Estimated by a model fitted to DFT

ML-estimated DFT-HSE06 gives a lanthanum-on-aluminum substitution neighboring an aluminum-on-nitrogen antisite defect in aluminum nitride (remark: shallow levels aren't counted) an ε(5+/4+) − Ev of 0.14 eV.

ML-DFT-HSE06 gives Fe on Si's site next to interstitial O in beta-Si3N4 (P63/m) (remark: shallow levels aren't counted) an ε(0/−) − Ev of 1.37 eV.

ML-predicted DFT-HSE06 predicts that a titanium-on-hafnium substitution neighboring a tantalum-on-hafnium substitution in ferroelectric orthorhombic hafnium oxide (remark: shallow levels aren't counted) has an ε(4−/5−) − Ev of 5.61 eV.

ML-DFT-HSE06 predicts that a sodium-on-silicon substitution neighboring a beryllium-on-silicon substitution in quartz (silica) (P3_221, no. 154) (remark: shallow levels aren't counted) has an ε(−/2−) − Ev of 3.62 eV.

surrogate DFT-HSE06 predicts that the iron interstitial neighboring a substitutional palladium atom in silicon (remark: shallow levels aren't counted) has an ε(0/−) − Ev of 0.95 eV.

ML-predicted DFT-HSE06 gives a magnesium-on-silicon substitution neighboring an aluminum-on-silicon substitution in hafnium silicate (I4_1/amd, no. 141) (remark: shallow levels aren't counted) an ε(2−/3−) − Ev of 2.16 eV.

ML-DFT-HSE06 gives Li on Ge's site next to interstitial F in α-quartz GeO2 (P3121) (remark: shallow levels aren't counted) an ε(0/−) − Ev of 2.18 eV.

ML-estimated DFT-HSE06 gives Al on Zr's site next to interstitial Li in monoclinic ZrO2 (P21/c) (remark: shallow levels aren't counted) an ε(+/0) − Ev of 0.67 eV.

estimated DFT-HSE06 predicts that Lu on Hf's site next to Mg on Hf's site in HfZrO4 (Pc) (an ordered alloy) (remark: shallow levels aren't counted) has an ε(−/3−) − Ev of 1.54 eV.

estimated DFT-HSE06 gives the hydrogen interstitial neighboring a tantalum-on-indium substitution in indium phosphide (remark: shallow levels aren't counted) an ε(3+/+) − Ev of 0.41 eV.